Provenance: each value below was estimated by a machine-learned model emulating the named method, and none was calculated or measured. Some random noise has been added.

Result for the Zn-on-Si substitution at the boundary between Si(111) and a film of LaGe (remark: an idealized interface), estimated r2SCAN level, interfacial segregation energy: -1.3 eV.
Evaluating the defect-pair binding energy for the 1NN complex of a single Zn interstitial with an interstitial B atom in cuprite Cu2O (remark: all defects neutral) with estimated HSE06 gives 2.1 eV.
The estimated r2SCAN data give the bulk-to-interface segregation energy for the W interstitial at the Cu (fcc)/Ge(110) interface (remark: an idealized interface) as -2.40 eV.
Turning to interstitial Cl at the interface between Yb3Si5 and Ge(001) (remark: an idealized interface), the estimated r2SCAN segregation energy amounts to -3.45 eV.
Note that the estimated r2SCAN separation energy per unit area (after relaxation, impurity kept on the side that minimizes the energy) for Nb(110) on Zr-ended CaZrO3(010) (orthorhombic perovskite structure) with C at a dose of 1.2e15 cm^-2 where the two meet (remark: not checked against measurements) is about 1.3 J/m2.
